Surrogate-model predictions

## Cu2GeTe3(010) (Imm2)/Rb2HgO2(001) (I4/mmm)
estimated r2SCAN+rVV10 results
remark: this method failed a lab check: work of separation
interfacial work of separation: 0.22 J/m²

## SrRuO3(010) (Pnma)/TiSi2(010) (Cmcm)
estimated r2SCAN+rVV10 results
interfacial work of separation: 4.34 J/m²

## Cu3Au(111) on CaCO3(10−14) (calcite structure)
estimated r2SCAN+rVV10 results
remark: this method failed a lab check: a work of adhesion's change between two substrates
interfacial work of separation: 0.64 J/m²

## Y2Si2O7(110) with a Pb(111) overlayer
estimated r2SCAN+rVV10 results
remark: this method failed a lab check: a work of adhesion's change between two substrates
interfacial work of separation: 0.46 J/m²

## IrGe4(0001) (P3121)/TiW(100) (Fd-3m) [bcc (100)]
estimated r2SCAN+rVV10 results
interfacial work of separation: 4.27 J/m²

## MgCu2(100) (Fd-3m)/Al(100) (Fm-3m)
estimated r2SCAN+rVV10 results
interfacial work of separation: 2.53 J/m²

## Mo2C(111) (Pbcn)/LaSF(001) (P4/nmm)
estimated r2SCAN+rVV10 results
remark: this method failed a lab check: work of separation
interfacial work of separation: 1.66 J/m²

## Ba3P14(010) (P21/c)/LiC(101) (Immm)
estimated r2SCAN+rVV10 results
interfacial work of separation: 0.27 J/m²

## Sr-terminated SrMoO3(001) with a NiAl(110) overlayer
estimated r2SCAN+rVV10 results
remark: this method has passed no lab check, and failed one on pairs that react
interfacial work of separation: 1.21 J/m²

## P-3m1 Ta2C(10-10) on P2/c ZnWO4(010)
estimated r2SCAN+rVV10 results
remark: this method failed a lab check: work of separation
interfacial work of separation: 2.67 J/m²

## LiRhO2(0001) (R-3m)/Sc2Si2O7(110) (C2/m)
estimated r2SCAN+rVV10 results
interfacial work of separation: 0.85 J/m²

## CoSi2(110) (Fm-3m)/NaCl(100) (Fm-3m)
estimated r2SCAN+rVV10 results
remark: this method failed a lab check: work of separation
interfacial work of separation: 0.33 J/m²

## CaF2(110) (Fm-3m)/Bi2Al4O9(010) (Pbam)
estimated r2SCAN+rVV10 results
interfacial work of separation: 0.48 J/m²

## P63/mmc TaS2(0001) on Pnma Sn2S3(001)
estimated r2SCAN+rVV10 results
remark: this method failed a lab check: work of separation
interfacial work of separation: 0.29 J/m²

## MoC(10-10) (P-6m2)/Rb2HgO2(001) (I4/mmm)
estimated r2SCAN+rVV10 results
remark: this method failed a lab check: work of separation
interfacial work of separation: 0.43 J/m²

## LaSb(100) (Fm-3m)/Au(100) (Fm-3m)
estimated r2SCAN+rVV10 results
interfacial work of separation: 1.79 J/m²

## Mo3Ga(100) (Pm-3n)/TaN(11-20) (P-6m2)
estimated r2SCAN+rVV10 results
interfacial work of separation: 4.96 J/m²

## Tb(0001) (P63/mmc)/WN(0001) (P-6m2)
estimated r2SCAN+rVV10 results
interfacial work of separation: 5.21 J/m²

## Li(110) (Im-3m)/Cu(100) (Fm-3m)
estimated r2SCAN+rVV10 results
interfacial work of separation: 2.05 J/m²

## Ni3Sn4(100) (C2/m)/ZrRh3(110) (Pm-3m)
estimated r2SCAN+rVV10 results
interfacial work of separation: 3.52 J/m²

## Re(0001) (P63/mmc)/BiOCl(001) (P4/nmm)
estimated r2SCAN+rVV10 results
remark: this method failed a lab check: work of separation
interfacial work of separation: 0.47 J/m²

## Sb(0001) (R-3m)/AuSn(0001) (P63/mmc)
estimated r2SCAN+rVV10 results
interfacial work of separation: 1.22 J/m²

## Ni2In3(0001) (P-3m1)/AuSn(0001) (P63/mmc)
estimated r2SCAN+rVV10 results
interfacial work of separation: 2.88 J/m²

## Li3PO4(010) with an Ir(001) overlayer
estimated r2SCAN+rVV10 results
remark: this method failed a lab check: a work of adhesion's change between two substrates
interfacial work of separation: 1.03 J/m²

## LaRu2(111) (Fd-3m)/V3S(101) (I-42m)
estimated r2SCAN+rVV10 results
interfacial work of separation: 3.01 J/m²

## Im-3m Mo(111) on P-31c Ti3O(0001)
estimated r2SCAN+rVV10 results
interfacial work of separation: 4.67 J/m²

## Th(100) (Fm-3m)/LaRh2(100) (Fd-3m)
estimated r2SCAN+rVV10 results
interfacial work of separation: 3.36 J/m²

## Nb2GaC(0001) (P63/mmc)/Ga2O3(0001) (R-3c)
estimated r2SCAN+rVV10 results
remark: this method failed a lab check: work of separation
interfacial work of separation: 2.23 J/m²

## Co-terminated CoSi(111) with a Pd(001) overlayer
estimated r2SCAN+rVV10 results
remark: this method has passed no lab check, and failed one on pairs that react
interfacial work of separation: 3.98 J/m²

## Cmce Ga(111) on Cmcm ZrSi2(021)
estimated r2SCAN+rVV10 results
interfacial work of separation: 1.74 J/m²

## P63/mmc Tm(0001) on I4/m Ba2CaWO6(101)
estimated r2SCAN+rVV10 results
remark: this method failed a lab check: work of separation
interfacial work of separation: 2.16 J/m²

## LaPb3(111) (Pm-3m)/ThNi2(0001) (P6/mmm)
estimated r2SCAN+rVV10 results
interfacial work of separation: 2.64 J/m²